Estimates for ideal, clean interfaces

When Im-3m Ta(110) on Fm-3m Co(110) is calculated with estimated r2SCAN+rVV10, the work of separation (WoS) is 4.56 J m⁻².

When C2/c Y2GeO5(10-1) on Fm-3m PbTe(100) is calculated with estimated r2SCAN+rVV10, the work of separation (WoS) is 0.77 J m⁻².

We ran estimated r2SCAN+rVV10 on P-4m2 Ga2AsP(001) [zincblende (100)] on Fm-3m CaO(100) and found that its work of separation (WoS) is 0.85 J m⁻².

When a PtTe(0001)/LaBi(100) junction is calculated with estimated r2SCAN+rVV10, the work of separation (WoS) is 0.77 J m⁻².

We ran estimated r2SCAN+rVV10 on Pnma PdGe(011) on P63/m Ti3Se4(11-20) and found that its work of separation (WoS) is 0.76 J m⁻².

When a TaSb₂(001)/CeO₂(111) junction is calculated with estimated r2SCAN+rVV10 (remark: this method failed a lab check: work of separation), the work of separation (WoS) is 2.62 J m⁻².

We ran estimated r2SCAN+rVV10 on a Fe₂B(101)/Y₂C₃(100) junction and found that its work of separation (WoS) is 2.21 J m⁻².

We ran estimated r2SCAN+rVV10 on a ZnWO₄(110)/ScAl₃C₃(0001) junction and found that its work of separation (WoS) is 2.88 J m⁻².